Estimated by a model fitted to DFT

Pmmn Ag3Sn(021)/Cmcm NbB(001) interface by ML-r2SCAN+rVV10 => interfacial work of separation 2.59 J/m²